Please note that all values here are machine-learned estimates of the indicated method's results, not actual calculations or measurements. Some random noise has been added.

We consider the N-on-Si substitution sitting between the Sc (hcp) film and the Si (100) surface (remark: an idealized interface), for which the estimated r²SCAN interface segregation energy (referenced to the dopant inside the semiconductor, negative if the best interface site attracts it) is -4.0 eV.
For In (101) in contact with B-type pentoxide-structured Ta$_2$O$_5$ (111) across an interface containing 3.0 atoms/nm² of Zr (remark: not checked against measurements), we find the estimated r²SCAN separation energy per unit area (after relaxation, impurity kept on the side that minimizes the energy) to be 0.89 J m-2.
[estimated HSE] The binding energy Eb (neutral pair from neutral constituents, > 0 is attractive) for Ba on In's site next to Se on P's site in zinc-blende InP (F-43m) is 2.43 eV.
The estimated r²SCAN result for the relaxed separation work (lower of the values for leaving the impurity on the film or on the substrate) of an overlayer of Cr (110) on bixbyite-structured Y$_2$O$_3$ (110) with an amount of C equivalent to 0.25 ML at the buried interface (remark: not checked against measurements) is about 1.0 J m-2.
Using estimated r²SCAN, we find that the relaxed adhesion energy (work per area to split the interface, minimized over which surface keeps the impurity) for Ag (111) in contact with Hf-ended aluminium diboride-structured HfB$_2$ (0001) across an interface containing 10.1 atoms/nm² of Cl (remark: not checked against measurements) is 0.2 J m-2.
The estimated HSE result for the pair binding energy (> 0 is attractive) for neutral defects of the Cl-Au pair (Cl_C–Au_i) in 4H-SiC is about 1.90 eV.
For a system consisting of the vacancy-chromium pair (Vac$_\text{O}$–Cr$_\text{In}$) in bixbyite In$_2$O$_3$, the estimated HSE binding energy (positive if they attract) (between neutral defects) is -0.3 eV.
Within the estimated r²SCAN approximation, the work of adhesion (energy per area to part the interface into relaxed surfaces, leaving the impurity where the energy is lower) for Au (111) on C40-structured TaSi$_2$ (11$\bar{2}$1) with 5.2 atoms of C per square nanometre trapped beneath the film (remark: not checked against measurements) takes the value about 1.6 J m-2.
Estimated dopant segregation energy for one vanadium atom in an interstitial position sitting between the WSi$_2$ film and the SiGe (100) surface (remark: an idealized interface) (estimated r²SCAN): about -2.6 eV.
The estimated HSE prediction for the binding energy of the complex (neutral pair from neutral constituents, isolated defects minus complex) of the (Cu$_{\mathrm{Si}}$–N$_{\mathrm{Si}}$) defect complex in Si is about 2.2 eV.
Question: For a single Zn atom replacing Si at the buried interface of Nb$_3$Ge (A15)-covered Si (111) (remark: an idealized interface), what is the interface segregation energy (referenced to the dopant inside the semiconductor, negative if the best interface site attracts it) in estimated r²SCAN? Answer: -1.5 eV.
The E_bind for neutral pair from neutral constituents (energy cost of separating the pair) obtained with estimated HSE for interstitial Pd next to interstitial W in diamond-cubic Ge (Fd-3m) is 0.9 eV.
We report the estimated HSE interstitial detachment energy (cost of moving the added interstitial far from the cluster, all species neutral) for an extra W atom between lattice sites trapped by a dopant-vacancy complex of composition Be2V in diamond cubic Si (Fd-3m) as about 2.5 eV.
For In_Zn–Al_i in cubic zinc(II) selenide, the estimated HSE binding energy (positive if they attract) (between neutral defects) is 1.02 eV.
Estimated HSE predicts the Eb for neutral defects (> 0 is attractive) for the complex formed by an arsenic atom occupying a sulfur lattice site and the molybdenum self-interstitial in 2H-MoS2 to be 1.4 eV.
